Estimated by a model fitted to DFT

Crystal & Symmetry & Case & Method & Remark & Result \\
\hline
monoclinic ZrO₂ & - & Ta_{Zr}-Nb_{Zr} & estimated HSE06 & shallow levels aren't counted & (+2/+1) double donor level above the valence band 3.63 eV \\
SiC & P63mc & Ti migration by the interstitial mechanism, 4H, charge 0 & ML-predicted HSE06 & - & migration barrier 2.5 eV \\
α-Al₂O₃ & R3̄c & Mn_{Al}-Ca_{Al} & ML-HSE06 & shallow levels aren't counted & (0/-1) acceptor level above the valence band 2.7 eV \\
alpha-quartz SiO2 & P3221 & Na on Si's site next to Sn on Si's site & surrogate HSE06 & shallow levels aren't counted & (-1/-2) double acceptor level above the valence band 3.73 eV \\